Estimates, from a fitted model

Columns: ML-estimated static dielectric constant; ML-estimated melting point [K]
PbZr0.35Ti0.65O3 280 1442
Dy2FeSbSe7 21 1250
KInCl4 6.1 649
cubic Nd1.658Gd0.003Tm0.097Sc0.242O3 (Ia-3) 15 2388
NbO6SiSm 22 1906
SrRe2Si2H2O13 8 1006
Sr2CaSi2O7 9 1929
Rb2As3 9 879
Na6Zr2O7 11 1658
cubic Ba2YbNb0.75As0.25Pr0.018O6.036 (Fm-3m) 30 2390
Eu0.75Sr0.25Ag1.86P2 18 1279
MgHfTa2O8 22 2113
TmScO3 23 2396
KNa2I3 6.3 838
PbTi0.43Hf0.57O3 320 1556
SrSn0.63Ti0.37O3 31 2149